Q: What does ML-r2SCAN give for Sr3MgTi8In5Ga (Immm, No. 71)?
A: The lowest plasma frequency is 0.82 eV.

Q: What does ML-r2SCAN give for Mg8AgIn2 (Immm, No. 71)?
A: The lowest plasma frequency is 5.13 eV.

Q: What does ML-r²SCAN+rVV10 give for Bi5SiSe5 (C2/m, No. 12)?
A: The lowest plasma frequency is 1.84 eV.

Q: What does ML-r2SCAN give for Ca2ScBiN (P4/mmm)?
A: The lowest plasma frequency is 2.52 eV.